Approximate values from a learned model for materials that may not exist (not simulated directly)

With ML-r2SCAN+U and HSE06, we obtain for Ca2Co4SbO9 (space group I4/mmm) a static εr of 11.9. Calculations on the SrxPb1−xTiO3 (x = 0.5)/KSbO3 heterojunction, coherently strained to (001)-oriented CaTiO3 with an ML model of a dielectric-dependent hybrid + SOC (remark: this method failed a lab check) yield a VBO (Sr0.5Pb0.5TiO3 − KSbO3) of 1.89 eV. Calculations on amorphous Hf0.44Zr0.28Sc0.15Ti0.13O1.93 with ML-r2SCAN+rVV10 (remark: a learned potential made the glass) yield a Young's modulus of 141 GPa. Calculations on Y3AlTe6 (space group Cmc21) with ML-r2SCAN+rVV10 yield a shear modulus G of 21.4 GPa. With ML-r2SCAN+rVV10, we obtain for bilayer CaBr2O4 (remark: this method failed a lab check) an ideal work of separation of 0.364 J m⁻². With ML-DD-RSH-CAM, we obtain for F_S in SrGaAlS4 (space group P4/nbm) (remark: further charges may be stable) a transition level ε(0/−) measured from the VBM of 3.66 eV. Calculations on the CaBr2(H2O)2 bilayer with ML-r2SCAN+rVV10 (remark: this method failed a lab check) yield an ideal work of separation of 0.367 J m⁻². Calculations on SrAg2GeS4 (space group I222) with ML-r2SCAN, without spin-orbit coupling, over all directions yield an electron band mass of 0.270 m₀. With ML-r2SCAN+rVV10, we obtain for Fr40Ag7Bi16Au (space group R-3m) an electron band mass of 0.190 m₀. Calculations on S_O in PbO (space group Pbcm) with an ML model of the study of a defect (r2SCAN+rVV10, against HSE06's band edges) (remark: further charges may be stable) yield a mid-gap defect formation energy in the most favourable chemical-potential limit of 1.03 eV. With ML-r2SCAN, we obtain for amorphous Mo54Al27B15Si4 (remark: a learned potential made the glass; the modulus is about 15% above a fully relaxed glass's) a Young's modulus of 190 GPa. Calculations on CaZrO3(100) (Pnma) deposited on AlGaAs2(001) (P-4m2) [zincblende (100)] with ML-r2SCAN+rVV10 (remark: this method failed a lab check) yield a work of separation W_sep of 1.04 J m⁻².